At the ML-r²SCAN level, Mg6HgIn [P-6m2, no. 187] shows a mean atomic volume of 22 Å³ per atom.
According to ML-r2SCAN+rVV10, KSb(PO4)2 [C2/m, no. 12] has a mean atomic volume of 14 Å³ per atom.
According to ML-r²SCAN, HfPd5Sb6 [Cmmm] has a mean atomic volume of 21 Å³ per atom.
According to ML-r²SCAN, Ag2Al3Zn [P4/mmm, no. 123] has a mean atomic volume of 16 Å³ per atom.